compound	symmetry	functional	interconnect figure of merit ρλ [×10⁻¹⁶ Ω m²]
La2Fe2Cu	C2/c	ML-r²SCAN	32.9
TeNb3C4	#156	ML-r²SCAN	20.0
Ir6FeV	#123	ML-r²SCAN	10.1
In2Os3Y12	#139	ML-r²SCAN	37.9
AuSn2Ag5Sc2Mg4	#12	ML-r²SCAN	20.2
LaNiPtGa2	P4/nmm	ML-r²SCAN	13.2
Pt4Ru2W	#12	ML-r²SCAN	10.0
Pd10Ni5Zn15Y9Tb6	#6	ML-r²SCAN	19.7
CdIr3La6	#11	ML-r²SCAN	39.4
MgBa2	#139	ML-r²SCAN	25.6
Mg8Ge3B24Ir	#99	ML-r²SCAN	30.2
InCe4As8	F-43m	ML-r²SCAN	59.9